Surrogate-model predictions (not calculations)

We ran an ML model of a dielectric-dependent hybrid with spin–orbit coupling on AgNbO3/Na0.5Ag0.5NbO3 on LaScO3(001) (remark: this method failed a lab check) and found that its CBO (second layer − the first layer) is 0.16 eV.
When the junction between β-Al₁.₅Ga₀.₅O₃ and β-Ga₂O₃, pseudomorphic on β-Ga₂O₃(010) is calculated with an ML model of a dielectric-dependent hybrid with spin–orbit coupling (remark: this method failed a lab check), the CBO (second layer − the first layer) is -1.45 eV.
When the junction between β-Lu₂O₃ and β-Al₁.₂₅Ga₀.₇₅O₃, pseudomorphic on β-AlIn₀.₂₅Ga₀.₇₅O₃(001) is calculated with an ML model of a dielectric-dependent hybrid with spin–orbit coupling (remark: this method failed a lab check), the CBO (second layer − the first layer) is -0.52 eV.
We ran an ML model of a dielectric-dependent hybrid with spin–orbit coupling on the junction between BaTi₀.₅Ge₀.₅O₃ and AgTa₀.₅Sb₀.₅O₃, pseudomorphic on KNbO₃(001) (remark: this method failed a lab check) and found that its CBO (second layer − the first layer) is -0.39 eV.
When the junction between PbTiO₃ and SrZr₀.₅Sn₀.₅O₃, pseudomorphic on Ba₀.₅Sr₀.₅TiO₃(001) is calculated with an ML model of a dielectric-dependent hybrid with spin–orbit coupling (remark: this method failed a lab check), the CBO (second layer − the first layer) is 2.76 eV.
We ran an ML model of a dielectric-dependent hybrid with spin–orbit coupling on the junction between β-Ga₂O₃ and β-Al₁.₅Ga₀.₅O₃, pseudomorphic on β-Al₁.₂₅Ga₀.₇₅O₃(2̄01) (remark: this method failed a lab check) and found that its CBO (second layer − the first layer) is 1.32 eV.
We ran an ML model of a dielectric-dependent hybrid with spin–orbit coupling on the junction between β-Al₀.₅Ga₁.₅O₃ and β-Al₀.₇₅In₀.₅Ga₀.₇₅O₃, pseudomorphic on β-Al₀.₅Ga₁.₅O₃(001) (remark: this method failed a lab check) and found that its CBO (second layer − the first layer) is -0.39 eV.
When the junction between β-Al₁.₅In₀.₅O₃ and β-AlGaO₃, pseudomorphic on β-Al₀.₅Ga₁.₅O₃(001) is calculated with an ML model of a dielectric-dependent hybrid with spin–orbit coupling (remark: this method failed a lab check), the CBO (second layer − the first layer) is 0.15 eV.
We ran an ML model of a dielectric-dependent hybrid with spin–orbit coupling on β-Al0.75Ga1.25O3/β-Al0.75In0.5Ga0.75O3 on β-Al0.5In0.25Ga1.25O3(010) (remark: this method failed a lab check) and found that its CBO (second layer − the first layer) is -0.77 eV.
We ran an ML model of a dielectric-dependent hybrid with spin–orbit coupling on the junction between SrHf₀.₂₅Ti₀.₇₅O₃ and SrSnO₃, pseudomorphic on LaAl₀.₇₅Sc₀.₂₅O₃(001) (remark: this method failed a lab check) and found that its CBO (second layer − the first layer) is 0.29 eV.
We ran an ML model of a dielectric-dependent hybrid with spin–orbit coupling on the junction between KTa₀.₂₅Sb₀.₇₅O₃ and Sr₀.₅Pb₀.₅Zr₀.₅Hf₀.₅O₃, pseudomorphic on KTa₀.₂₅Sb₀.₇₅O₃(001) (remark: this method failed a lab check) and found that its CBO (second layer − the first layer) is 2.53 eV.
We ran an ML model of a dielectric-dependent hybrid with spin–orbit coupling on the junction between β-Al₀.₂₅In₀.₅Ga₁.₂₅O₃ and β-Al₁.₅In₀.₂₅Ga₀.₂₅O₃, pseudomorphic on β-Al₁.₂₅Ga₀.₇₅O₃(010) (remark: this method failed a lab check) and found that its CBO (second layer − the first layer) is 1.40 eV.
We ran an ML model of a dielectric-dependent hybrid with spin–orbit coupling on the junction between Sr₀.₅Ca₀.₅Zr₀.₂₅Ti₀.₇₅O₃ and KTa₀.₅Sb₀.₅O₃, pseudomorphic on SrZr₀.₅Sn₀.₅O₃(001) (remark: this method failed a lab check) and found that its CBO (second layer − the first layer) is 0.40 eV.
We ran an ML model of a dielectric-dependent hybrid with spin–orbit coupling on the junction between K₀.₅Na₀.₅Ta₀.₂₅Nb₀.₇₅O₃ and LaAl₀.₅Sc₀.₅O₃, pseudomorphic on KNbO₃(001) (remark: this method failed a lab check) and found that its CBO (second layer − the first layer) is 3.13 eV.
We ran an ML model of a dielectric-dependent hybrid with spin–orbit coupling on the junction between β-AlGaO₃ and β-AlIn₀.₅Ga₀.₅O₃, pseudomorphic on β-Al₀.₇₅Ga₁.₂₅O₃(010) (remark: this method failed a lab check) and found that its CBO (second layer − the first layer) is -1.20 eV.
When the junction between LaAl₀.₂₅Y₀.₇₅O₃ and SrHf₀.₂₅Sn₀.₇₅O₃, pseudomorphic on LaGaO₃(001) is calculated with an ML model of a dielectric-dependent hybrid with spin–orbit coupling (remark: this method failed a lab check), the CBO (second layer − the first layer) is -1.78 eV.
When CaSnO3/PbSnO3 on SrTiO3(001) is calculated with an ML model of a dielectric-dependent hybrid with spin–orbit coupling (remark: this method failed a lab check), the CBO (second layer − the first layer) is -0.66 eV.
We ran an ML model of a dielectric-dependent hybrid with spin–orbit coupling on the junction between Ca₀.₅Pb₀.₅SnO₃ and LaAl₀.₅Sc₀.₅O₃, pseudomorphic on LSAT(001) (remark: this method failed a lab check) and found that its CBO (second layer − the first layer) is 1.94 eV.
We ran an ML model of a dielectric-dependent hybrid with spin–orbit coupling on β-Al1.25In0.5Ga0.25O3/β-Al0.75In0.25GaO3 on β-Al0.75Ga1.25O3(001) (remark: this method failed a lab check) and found that its CBO (second layer − the first layer) is 0.04 eV.
When β-Al0.5In0.25Ga1.25O3/β-Al0.75Ga1.25O3 on β-Al0.25Ga1.75O3(001) is calculated with an ML model of a dielectric-dependent hybrid with spin–orbit coupling (remark: this method failed a lab check), the CBO (second layer − the first layer) is 0.47 eV.
When the junction between BaHf₀.₂₅Ti₀.₇₅O₃ and SrSn₀.₂₅Ti₀.₇₅O₃, pseudomorphic on BaSnO₃(001) is calculated with an ML model of a dielectric-dependent hybrid with spin–orbit coupling (remark: this method failed a lab check), the CBO (second layer − the first layer) is 0.17 eV.
We ran an ML model of a dielectric-dependent hybrid with spin–orbit coupling on PbHfO3/SrZrO3 on PrScO3(001) (remark: this method failed a lab check) and found that its CBO (second layer − the first layer) is 1.24 eV.
We ran an ML model of a dielectric-dependent hybrid with spin–orbit coupling on the junction between β-Al₀.₅In₀.₅GaO₃ and β-In₀.₂₅Ga₁.₇₅O₃, pseudomorphic on β-Ga₂O₃(2̄01) (remark: this method failed a lab check) and found that its CBO (second layer − the first layer) is -0.14 eV.
We ran an ML model of a dielectric-dependent hybrid with spin–orbit coupling on the junction between PbZrO₃ and La₀.₅Y₀.₅ScO₃, pseudomorphic on SrTiO₃(001) (remark: this method failed a lab check) and found that its CBO (second layer − the first layer) is 2.33 eV.
We ran an ML model of a dielectric-dependent hybrid with spin–orbit coupling on the junction between KTa₀.₅Sb₀.₅O₃ and BiAl₀.₂₅Sc₀.₇₅O₃, pseudomorphic on K₀.₅Ag₀.₅Ta₀.₅Nb₀.₅O₃(001) (remark: this method failed a lab check) and found that its CBO (second layer − the first layer) is -0.42 eV.
When K0.5Na0.5Ta0.5Nb0.5O3/NaSbO3 on NaNbO3(001) is calculated with an ML model of a dielectric-dependent hybrid with spin–orbit coupling (remark: this method failed a lab check), the CBO (second layer − the first layer) is -0.73 eV.
When β-AlGaO3/β-Al0.25In0.5Ga1.25O3 on β-AlGaO3(001) is calculated with an ML model of a dielectric-dependent hybrid with spin–orbit coupling (remark: this method failed a lab check), the CBO (second layer − the first layer) is -1.29 eV.
We ran an ML model of a dielectric-dependent hybrid with spin–orbit coupling on β-Al0.75Ga1.25O3/β-Al1.5In0.5O3 on β-Al0.25In0.25Ga1.5O3(010) (remark: this method failed a lab check) and found that its CBO (second layer − the first layer) is 0.08 eV.
We ran an ML model of a dielectric-dependent hybrid with spin–orbit coupling on the junction between β-In₀.₂₅Ga₁.₇₅O₃ and β-AlIn₀.₅Ga₀.₅O₃, pseudomorphic on β-AlIn₀.₂₅Ga₀.₇₅O₃(2̄01) (remark: this method failed a lab check) and found that its CBO (second layer − the first layer) is 0.33 eV.
When the junction between LaAl₀.₅Sc₀.₅O₃ and KTaO₃, pseudomorphic on La₀.₅Bi₀.₅Al₀.₅Sc₀.₅O₃(001) is calculated with an ML model of a dielectric-dependent hybrid with spin–orbit coupling (remark: this method failed a lab check), the CBO (second layer − the first layer) is -2.72 eV.
When K0.5Ag0.5TaO3/K0.5Ag0.5Ta0.5Nb0.5O3 on NaNbTe3(001) is calculated with an ML model of a dielectric-dependent hybrid with spin–orbit coupling (remark: this method failed a lab check), the CBO (second layer − the first layer) is -0.43 eV.
When β-Al0.75In0.25GaO3/β-AlGaO3 on β-Al1.25Ga0.75O3(001) is calculated with an ML model of a dielectric-dependent hybrid with spin–orbit coupling (remark: this method failed a lab check), the CBO (second layer − the first layer) is 0.61 eV.